At the ML-r²SCAN with hybrid band edges level, amorphous Hf<sub>0.7</sub>Lu<sub>0.3</sub>O<sub>1.85</sub> on GaN (remark: a learned potential made the glass; this method failed a lab check) shows a conduction band offset (CBO, the insulator relative to the semiconductor) of 1.8 eV.
According to an ML model of a learned potential, amorphous Si<sub>20.9</sub>Ta<sub>9.6</sub>Al<sub>3.8</sub>O<sub>54.6</sub>N<sub>11.2</sub> has a mass density (ρ) of 3.9 g/cm3.
According to ML-r²SCAN+rVV10 with HSE06 band edges, SiC(100) (F-43m) deposited on LaP(100) (Fm-3m), lattice match 2 has an E<sub>v</sub>(film) - E<sub>v</sub>(substrate) of -1.1 eV.
At the ML-r²SCAN+rVV10 level, the (001) surface of SrBiCuS<sub>3</sub> (strontium bismuth copper sulfide) in Pnma shows an ionisation energy of 4.1 eV.